Estimates, from a fitted model

For each compound: ML-estimated band gap [eV]; ML-estimated formation enthalpy [eV/atom]; ML-estimated atomic volume [Å³/atom]; ML-estimated thermal conductivity λ [W/(m K)]; ML-estimated θ_D [K]
ordered Ba0.2Ca0.8Te (I4/mmm): 3.3, -1.90, 34, 2.84, 220
dipotassium hexachlorotungstate: 1.8, -1.63, 26, 1.23, 170
In0.01Ga0.99N: 3.2, -0.73, 11.5, 86, 630
Cu2.05Mn0.98Ca0.0099Sn0.9801Se4: 1.2, -0.46, 24, 2.15, 220
Ga2SiF10: 8.8, -3.13, 12.0, 3.17, 390
Cu2CdGe0.7Sn0.3Se4: 1.1, -0.41, 23, 1.83, 230
NaLaSnS4: 2.6, -1.44, 25, 1.10, 230
Cs2Rb2LiBiBr8: 3.0, -1.59, 38, 0.234, 120